The numbers that follow are not calculations or measurements: all are machine-learned estimates of what the specified method would give. Some random noise has been added.

If you need the binding energy Eb (positive means attraction) for neutral defects for the Cu_{i}-Ru_{i} complex in TeZn, ML-predicted hybrid DFT (HSE06) gives about 0.5 eV.
ML-predicted DFT (r2SCAN) puts the relaxed separation work (lower of the values for leaving the impurity on the film or on the substrate) for the Ta(110)/Nb₂O₅(111) junction incorporating 6.9e14 N atoms per square centimetre (remark: not checked against measurements) at 1.5 J/m^2.
We report the ML-predicted r2SCAN+rVV10 relaxed work of separation for the Zn(0001)/AlF₃(112̄0) interface with S at 0.79 monolayer coverage (remark: this method failed a lab check: a work of adhesion's change between two substrates) as 0.2 J/m^2.
For a beryllium–iron defect pair (Be$_{\mathrm{Si}}$–Fe$_{\mathrm{Si}}$) in diamond cubic Si (Fd$\bar{3}$m), the ML-predicted hybrid DFT (HSE06) pair binding energy (energy cost of separating the pair) for neutral defects is 0.9 eV.
With ML-predicted hybrid DFT (HSE06), the complex binding energy (positive means attraction) for neutral defects for Zr on B's site next to interstitial Sc in cubic BAs (F-43m) is about 2.19 eV.
The ML-predicted hybrid DFT (HSE06) value of the binding energy (positive if they attract) (between neutral defects) for C on O's site next to interstitial vanadium in anatase TiO2 (I41/amd) is about 4.55 eV.
For Cd(0001) on B-terminated AlB₂(0001) with 3.7 C atoms per square nanometre between them (remark: this method has passed no lab check, and failed one on pairs that react), we find the ML-predicted r2SCAN+rVV10 separation energy per unit area (after relaxation, impurity kept on the side that minimizes the energy) to be 1.02 J/m^2.
When the Zn_i defect at the interface of SiGe(001) with an overlayer of YZn (remark: an idealized interface) is treated with ML-predicted DFT (r2SCAN), the segregation energy is about -1.6 eV.
In the case of a defect pair of a Ru interstitial and a Mn interstitial in rutile O2Sn (P4_2/mnm), the pairing energy (isolated defects minus complex) for neutral defects from ML-predicted hybrid DFT (HSE06) is 0.1 eV.
ML-predicted hybrid DFT (HSE06) puts the pair binding energy (energy cost of separating the pair) for neutral pair from neutral constituents for a defect pair of a Fe atom occupying a Si lattice site and an interstitial Cr atom (Fe(Si)–Cr(i)) in β-N4Si3 (P63/m) at 5.2 eV.
We consider the interface between Mo(110) and Pd₂Si(101̄1) containing Si at 7.0 atoms per nm² (remark: not checked against measurements), for which the ML-predicted DFT (r2SCAN) relaxed separation work (lower of the values for leaving the impurity on the film or on the substrate) is 2.46 J/m^2.
